Compound & Space group & Case & Method & Result \\
\hline
Ca2AlTaO6 & P-1 & - & ML-r²SCAN+U & bulk modulus 186 GPa \\
Zn4As2O9 & P2_1 & - & ML-r²SCAN shifted to the HSE06 gap & birefringence (λ = 589 nm) 0.020 \\
Ba4Cu3Bi2Sb6Au3 & Pmmm & - & ML-r²SCAN+rVV10 & spin polarization at the Fermi level 8 % \\
rubidium potassium vanadium oxide RbKV2O6 & C2/c & - & ML-r2SCAN meta-GGA & energy separation to the next conduction band of the same spin 0.0 eV \\
SrLi2P2O7 & C222_1 & - & ML-r²SCAN + spin-orbit coupling & valence-band spin splitting 0.0 meV \\
Mg2TaN3 & Cmc21 & (110) surface & ML-r2SCAN meta-GGA & estimated surface bandgap Eg 1.8 eV \\
intermetallic LaAu9Cu3 & C2/m & - & ML-r2SCAN meta-GGA & electrical resistivity times electron MFP 18 ×10⁻¹⁶ Ω m² \\
intermetallic La3IrAg2Zn3 & P-62m & - & ML-r2SCAN meta-GGA & interband ε2 averaged over 800–2500 nm 46 \\
Li2SBr6 & P-31m & - & ML-r²SCAN shifted to the HSE06 gap + spin-orbit coupling & estimated energy difference ΔE (absorption onset minus band gap) 0.09 eV \\
intermetallic LiPd2Ti4 & R-3m & - & ML-r2SCAN meta-GGA & DOS(EF) 0.7 per eV per atom \\
zirconium oxide Zr6O & P-31m & - & ML-r2SCAN meta-GGA & lowest Drude plasma frequency 2.3 eV \\
CsCuHgTe2 & I-4m2 & - & ML-r²SCAN+rVV10 & basal-plane hole effective mass 0.5 m_0 \\